Machine-learning estimates, not calculations

Q: What does ML-r2SCAN+rVV10 give for Fm-3m YSb(100) on P6/mmm VB2(10-12)?
A: The work of separation W<sub>sep</sub> is 2.53 J/m².

Task: estimate the ML-r2SCAN+rVV10 result for Pt(111) grown on HfW<sub>2</sub>(100).
Answer: work of separation W<sub>sep</sub> 6.4 J/m²

Q: What does ML-r2SCAN+rVV10 give for B<sub>6</sub>O(01-12) grown on Sr<sub>3</sub>BiN(100)?
A: The work of separation W<sub>sep</sub> is 2.01 J/m².

Q: What does ML-r2SCAN+rVV10 give for P42/mnm TiO2(110) on P-4m2 HgCdTe2(100) [zincblende (110)]?
A: The work of separation W<sub>sep</sub> is 0.55 J/m².

Q: What does ML-r2SCAN+rVV10 give for Bi<sub>2</sub>O<sub>2</sub>Se(112) grown on AlInN<sub>2</sub>(010) [wurtzite (10-10)]?
A: The work of separation W<sub>sep</sub> is 1.8 J/m².

Task: estimate the ML-r2SCAN+rVV10 result for NdTe(100) grown on WB(001).
Answer: work of separation W<sub>sep</sub> 2.02 J/m²

Task: estimate the ML-r2SCAN+rVV10 result for LaCuO<sub>2</sub>(01-12) grown on CuPN<sub>2</sub>(110).
Answer: work of separation W<sub>sep</sub> 1.63 J/m²

Task: estimate the ML-r2SCAN+rVV10 result for Pd(111) grown on Bi<sub>12</sub>GeO<sub>20</sub>(100) (remark: this method failed a lab check: work of separation).
Answer: work of separation W<sub>sep</sub> 1.34 J/m²

Task: estimate the ML-r2SCAN+rVV10 result for the interface between Cu(111) and B-terminated YB<sub>2</sub>(0001) (remark: this method has passed no lab check, and failed one on pairs that react).
Answer: work of separation W<sub>sep</sub> 4.51 J/m²

Q: What does ML-r2SCAN+rVV10 give for GaSb(110) grown on NiCl<sub>2</sub>(0001)?
A: The work of separation W<sub>sep</sub> is 0.2 J/m².

Q: What does ML-r2SCAN+rVV10 give for AgBr(110) grown on Sr<sub>2</sub>NBr(10-14)?
A: The work of separation W<sub>sep</sub> is 1.05 J/m².

Q: What does ML-r2SCAN+rVV10 give for Pm-3m CsPbCl3(110) on Pnma SrTa2O6(001)?
A: The work of separation W<sub>sep</sub> is 0.58 J/m².

Q: What does ML-r2SCAN+rVV10 give for C2/m Ni3Sn4(001) on P-6m2 LiPd(10-10)?
A: The work of separation W<sub>sep</sub> is 2.78 J/m².

Task: estimate the ML-r2SCAN+rVV10 result for MnPt(101) grown on BaMg<sub>2</sub>Sb<sub>2</sub>(10-11) (remark: this method failed a lab check: work of separation).
Answer: work of separation W<sub>sep</sub> 1.36 J/m²

Q: What does ML-r2SCAN+rVV10 give for DyH<sub>2</sub>(111) grown on NbAu<sub>2</sub>(11-20)?
A: The work of separation W<sub>sep</sub> is 2.59 J/m².

Q: What does ML-r2SCAN+rVV10 give for the interface between Re(0001) and Ti-terminated PbTiO<sub>3</sub>(100) (remark: this method failed a lab check: a work of adhesion's change between two substrates)?
A: The work of separation W<sub>sep</sub> is 2.03 J/m².

Q: What does ML-r2SCAN+rVV10 give for Ba<sub>3</sub>As<sub>2</sub>O<sub>8</sub>(01-12) grown on PtO<sub>2</sub>(010)?
A: The work of separation W<sub>sep</sub> is 1.14 J/m².

Task: estimate the ML-r2SCAN+rVV10 result for NiGe(001) grown on Ca<sub>2</sub>Sn(100) (remark: this method failed a lab check: work of separation).
Answer: work of separation W<sub>sep</sub> 1.52 J/m²

Task: estimate the ML-r2SCAN+rVV10 result for NdCd(110) grown on PrMg(100).
Answer: work of separation W<sub>sep</sub> 1.87 J/m²

Task: estimate the ML-r2SCAN+rVV10 result for FeAs<sub>2</sub>(101) grown on CsN<sub>3</sub>(112).
Answer: work of separation W<sub>sep</sub> 0.58 J/m²

Task: estimate the ML-r2SCAN+rVV10 result for C2/c Cu6Sn5(001) on R-3m CdCN2(01-12) (remark: this method failed a lab check: work of separation).
Answer: work of separation W<sub>sep</sub> 0.82 J/m²

Q: What does ML-r2SCAN+rVV10 give for the interface between CoAl(110) and OsB<sub>2</sub>(110) (remark: this method has passed no lab check, and failed one on pairs that react)?
A: The work of separation W<sub>sep</sub> is 4.09 J/m².

Task: estimate the ML-r2SCAN+rVV10 result for P6/mmm SrAg5(11-21) on Fm-3m ThN(100).
Answer: work of separation W<sub>sep</sub> 1.67 J/m²

Q: What does ML-r2SCAN+rVV10 give for PrHg(111) grown on Zr<sub>2</sub>Si(001)?
A: The work of separation W<sub>sep</sub> is 2.49 J/m².